Surrogate-model predictions

P4/nmm LaCuOS(102) covered by P6_3/mmc Ru(0001); ML-predicted r2SCAN+rVV10 (remark: this method failed a lab check: work of separation); work of separation 1.68 J/m²
P63/mmc Ta2GaC(0001) on Cmcm TiSi2(001); ML-predicted r2SCAN+rVV10; work of separation 4.6 J/m²
P-3m1 CaMg2As2(0001) on Fm-3m GeTe(111); ML-predicted r2SCAN+rVV10; work of separation 0.74 J/m²
P6_3mc BeO(11-20) covered by Cmcm BaPd(010); ML-predicted r2SCAN+rVV10 (remark: this method failed a lab check: work of separation); work of separation 0.6 J/m²
P2_13 FeSi(110) covered by F-43m YNiBi(110); ML-predicted r2SCAN+rVV10; work of separation 2.99 J/m²
Pm-3m MgAu(110) covered by P6_3/mcm Hf5Al3N(10-10); ML-predicted r2SCAN+rVV10; work of separation 2.74 J/m²
P6/mmm HfB2(0001) covered by Pnma NiSi(001); ML-predicted r2SCAN+rVV10; work of separation 4.55 J/m²
Fd-3m ZrMo2(100) covered by I4/mmm NbGa3(001); ML-predicted r2SCAN+rVV10; work of separation 4.43 J/m²
P6_3/mmc Cd(0001) covered by P6/mmm SrPd5(11-21); ML-predicted r2SCAN+rVV10; work of separation 2.41 J/m²
Fm-3m Ir(110) on P-3m1 TiSe2(0001); ML-predicted r2SCAN+rVV10; work of separation 1.82 J/m²
Nb2C(01−12) (anti-CdI2 type) with an Al(111) overlayer; ML-predicted r2SCAN+rVV10 (remark: this method has passed no lab check, and failed one on pairs that react); work of separation 3.27 J/m²
Fd-3m Si(110) covered by R-3m AgScO2(0001); ML-predicted r2SCAN+rVV10; work of separation 2.11 J/m²
Fm-3m LaS(100) covered by P6/mmm TiB2(0001); ML-predicted r2SCAN+rVV10; work of separation 2.67 J/m²
I4/mmm Pt2Si(101) covered by Pm-3n V3Sb(111); ML-predicted r2SCAN+rVV10; work of separation 4.1 J/m²
I4/mmm Ca4Bi2O(001) covered by P2_13 PdGa(100); ML-predicted r2SCAN+rVV10 (remark: this method failed a lab check: work of separation); work of separation 1.53 J/m²
P-3m1 SrMg2N2(0001) covered by P6_3/mmc MnBi(10-10); ML-predicted r2SCAN+rVV10 (remark: this method failed a lab check: work of separation); work of separation 0.62 J/m²